Estimates for ideal, clean interfaces

According to ML-predicted r2SCAN+rVV10, orthorhombic YGe3 (010)/orthorhombic Sr2SnS4 (010) (remark: this method failed a lab check: work of separation) has a work of separation of 1.36 J/m².
At the ML-predicted r2SCAN+rVV10 level, hexagonal TiB2 (10-12)/cubic YbHg (110) shows a work of separation of 2.58 J/m².